Learned estimates of DFT results for known or invented materials.

Compound; Symmetry; System; Functional; Remark; Result
Ag2SiO3; Cmc21; Ti(Si); an ML model of the study of a defect (r²SCAN, against HSE06's band edges); further charges may be stable; E_form (mid-gap Fermi level, growth conditions favoring the defect) 0.31 eV
RuCu7(110) surface; Fm-3m; -; ML-DFT-r2SCAN; -; E_vac − EF 4.57 eV
HfSiO4/In3Hf interface; -; -; ML-DFT-r2SCAN; a learned potential made the glass; rigid work of separation 0.44 J/m^2
Pt(001) on PbF2(110) (fluorite structure); -; -; ML-r²SCAN+rVV10; this method failed a lab check; W_sep 0.74 J/m^2
La6Mg6N4Se7Br2F2; C2/m; -; ML-DFT-r2SCAN; -; G 38.7 GPa
K2BeSiS4; C2; -; ML-DFT-r2SCAN; -; high-frequency dielectric constant ε∞ (r2SCAN) 3.70
ordered BeSi0.25Ge0.75P2(102) surface; P-4m2; from the bulk band edges; ML-DFT-r2SCAN; -; E_vac − E_VBM 5.51 eV
Al; P63/mmc; Ge in dilute solid solution; ML-DFT-r2SCAN; -; dissolution energy from the elemental solute 0.69 eV